Estimates, from a fitted model

Columns: ML-estimated lattice constant [ångströms]; ML-estimated shear modulus [gigapascals]
SrTaSi [P4/nmm] 4.341 36.8
hexagonal Sc0.95Nb0.05Fe2 [#194] 5.710 58
Fe0.11Mn0.89Al2O4 [Fd-3m] 8.43 87
AuAg2Ge [Fm-3m] 6.47 24.1
tetragonal Ta5Bi3 [#140] 7.21 39.7
cubic Ga0.01Sn6.99Fe3 [#229] 8.21 45.8
tetragonal Ni10Yb11 [#139] 4.132 26.4
tetragonal Ni0.15La1.25Sr0.8Cd0.8Mn2O7 [#139] 4.090 70
hexagonal NdGe6Cr6 [#191] 5.215 83
cubic Rb2NaDyBr6 [#225] 10.95 8.5
hexagonal Ba3AlPO3 [#194] 6.157 34.0
tetragonal ZrTa2Te4 [#139] 6.50 29.4
cubic Ge0.94Si0.06Te2 [#205] 7.47 11.9
cubic Sb0.42Rh0.58 [#225] 7.95 58
HoNbAl6 [Pm-3m] 4.230 82
tetragonal EuAg0.02Cu1.74As2 [#139] 4.196 31.4